Surrogate-model predictions for real and hypothetical materials (not calculations).

Within ML-r2SCAN+rVV10 with HSE06 band edges, C2/c SrGeO3(10-1) on F-43m GaAs(100) is found to have a VBM of SrGeO₃ relative to GaAs of -3.98 eV.

Within ML-r2SCAN meta-GGA, Bi₂MoO₆ (C2, no. 5) (remark: without LO-TO splitting) is found to have an ω_max(Γ) of 915 cm^-1.